Machine-learning estimates for real and hypothetical materials:

LaNiSi (Pnma), (101) surface plane by ML-r2SCAN → adsorption energy of C by r2SCAN 2.3 eV
shandite-type Pd₃Tl₂S₂, (0001) surface plane by an ML model of the study of adsorption in HSE06+D4 (starting from r²SCAN+rVV10's structures) → adsorption energy of H by HSE06+D4 0.0 eV
YAlO3 (R-3c), Cu on Y's site by ML-PBE0 (remark: further charges may be stable) → transition level above valence band (0/-1) 1.7 eV
ordered Ba₀.₅Ca₀.₅AgSb₀.₅As₀.₅ (P6₃) by ML-GW (G0W0 from HSE06) → predicted band gap 0.6 eV
Co₃Mn₅O₁₆ (Cm), (100) surface plane by an ML model of the study of adsorption in HSE06 (starting from r²SCAN's structures) → adsorption energy of OH by HSE06 1.5 eV
La3S4 (Cmmm) by ML-r2SCAN → bulk modulus 62 GPa
Y₃In₃Ag₄Au (P2/m) by ML-r2SCAN → predicted band gap 0.0 eV
AlNbO4 (Pnc2) by ML-r2SCAN (remark: without LO-TO splitting) → highest zone-center phonon 866 cm⁻¹
ScFe₄Sn (F-43m), (110) surface plane by ML-r2SCAN → surface energy 1.7 J/m²
Sc₃MoZn₈ (P4₂/mnm) by ML-r2SCAN → bulk modulus 101 GPa
V (110) contact to 4H SiC (11-20) by ML-r²SCAN+rVV10 with HSE06 band edges (remark: this method failed a lab check) → electron barrier 1.3 eV
RbScO₂ (R-3m) by ML-r2SCAN → static dielectric constant 17
CaMn₂Ga₂N (P4/mmm), (101) surface plane by ML-r2SCAN → surface energy 1.3 J/m²
amorphous Se85Lu15 oxide by ML-r²SCAN with HSE06's shift (remark: a learned potential made the glass; this method failed a lab check) → predicted Tauc gap 4.5 eV
MgGa3ON3 (Cm), Si on Ga's site by ML-DD-RSH-CAM (remark: further charges may be stable) → transition level above valence band (+1/0) 3.9 eV
ordered In₄.₅Ga₀.₅Sn (C2/m) by ML-r2SCAN → phonon-limited resistivity at 300 K 20 μΩ cm